Surrogate-model predictions

When the Ta$_{2}$C(0001) (P$\bar{3}$m1)/SiC(110) (F$\bar{4}$3m) interface is calculated with ML-r2SCAN+rVV10 (remark: this method failed a lab check: work of separation), the work of separation W$_{sep}$ is 4.4 J m-2.
We ran ML-r2SCAN+rVV10 on the MoSi$_{2}$(001) (I4/mmm)/Ti$_{2}$N(110) (P4$_{2}$/mnm) interface and found that its work of separation W$_{sep}$ is 4.3 J m-2.
We ran ML-r2SCAN+rVV10 on P6/mmm HfB2(0001) on P63/mcm Nb5N6(0001) and found that its work of separation W$_{sep}$ is 3.6 J m-2.
When the Cr(110) (Im$\bar{3}$m)/LaGa$_{2}$(10$\bar{1}$2) (P6/mmm) interface is calculated with ML-r2SCAN+rVV10, the work of separation W$_{sep}$ is 2.7 J m-2.